crystal  symmetry  system  theory  remark  result
Ir  I-43m, no. 217  isolated Hf solute atom  ML-r2SCAN  -  enthalpy of dissolution of the solute from its elemental form -2.7 eV
Ba(BF₄)F  Pmn2₁, no. 31  neutral F monovacancy, F-rich limit  ML-r2SCAN  -  formation energy 6.3 eV
KSn4S8  I4/m  (100) surface  ML-r2SCAN  -  surface energy 0.2 J/m2
Ti₄TaN₄(001) slab  I4/m, no. 87  -  ML-r2SCAN  -  vacuum work function 3.0 eV
melt-quenched amorphous yttrium-gallium-selenium (55 at.% Y, 8 at.% Ga and 37 at.% Se)  -  -  ML-r2SCAN+rVV10  a learned potential made the glass  energy of formation from the elements -1.4 eV/atom
crystalline WScC₂/hafnium oxide interface, interfacial oxygen 4.5 nm⁻²  -  -  ML-r2SCAN  a learned potential made the glass; this method failed a lab check  effective work function 3.8 eV
YIr2 on β-Ga2O3(001)  -  -  ML-r2SCAN  -  energy per unit interface area -0.9 J/m2
MgF2  Pnma  (001) surface, from the bulk band edges  ML-HSE06  -  VBM depth below vacuum 10.9 eV
In₀.₈₁₂₅Al₀.₁₈₇₅As/InAs₀.₅₆₂₅P₀.₄₃₇₅ interface, strained to AlAs₀.₅Sb₀.₅ (001)  -  -  ML-HSE06 with spin–orbit coupling  this method failed a lab check  hole barrier from In₀.₈₁₂₅Al₀.₁₈₇₅As into InAs₀.₅₆₂₅P₀.₄₃₇₅ 0.1 eV
Hf₂TiO₆  P4₂/mnm, no. 136  -  an ML model of an optimally tuned hybrid with spin-orbit coupling  -  predicted VBM–CBM gap 4.7 eV
SrZnCuO3  Immm  -  ML-PBEsol+U  without LO-TO splitting  highest-frequency Γ mode without LO–TO splitting 624 1/cm
TiPt₃/β-Ga₂O₃(001)  -  -  ML-r2SCAN with HSE06 band edges  this method failed a lab check  n-type SBH 0.4 eV
MgCu₄Se₈  F-43m, no. 216  -  ML-r2SCAN  without LO-TO splitting  highest-frequency Γ mode without LO–TO splitting 285 1/cm
Cs₂Ge₂PdS₅  P-1, no. 2  S_Ge–Ge_S double antisite, charge: 0  ML-r2SCAN+rVV10  -  close anti-site pair energy 3.7 eV
germanium/ZnS₀.₂₅Se₀.₆₂₅Te₀.₁₂₅ interface, strained to Ge (001)  -  -  ML-HSE06 with spin–orbit coupling  this method failed a lab check  hole barrier from Ge into ZnS₀.₂₅Se₀.₆₂₅Te₀.₁₂₅ 1.3 eV
SrAu₂SnS₄  C222₁, no. 20  Na replacing Sr  ML-HSE06  further charges may be stable  (0/-1) CTL above the VBM 0.0 eV
Lu2Sn2O7  Fd-3m  Pr on Lu's site  ML-HSE06  further charges may be stable; 4f levels left out  (+1/0) CTL above the VBM 0.3 eV
Sr₂AlSbO₅  P2₁, no. 4  -  ML-r2SCAN  -  effective mass (holes) 4 m_0
melt-quenched amorphous gallium-silicon-selenium-sulfur (32 at.% Ga, 11 at.% Si, 5 at.% Se and 52 at.% S)  -  -  ML-r2SCAN+D3  a learned potential made the glass  predicted Eg (without band tails) 2.4 eV
amorphous Co58Y25Al17 oxide  -  -  ML-r2SCAN  a learned potential made the glass  ε(0) 15
K₂Cu₂GeS₄  Fddd, no. 70  migration of the Cu vacancy, ion charge: 1, path: the easiest  ML-r2SCAN on a learned potential's paths  -  diffusion energy barrier 0.9 eV
NiB₈(101) slab  Pm, no. 6  -  ML-PBEsol  -  surface energy 1.9 J/m2
melt-quenched amorphous antimony-tellurium-sulfur (35 at.% Sb, 49 at.% Te and 16 at.% S)  -  -  ML-r2SCAN  a learned potential made the glass  ε(0) 41
Sc11Nb3O24  P1  Na on Sc's site  an ML model of the study of a defect (r2SCAN, against HSE06's band edges)  further charges may be stable  mid-gap defect formation energy in the most favourable chemical-potential limit 1.1 eV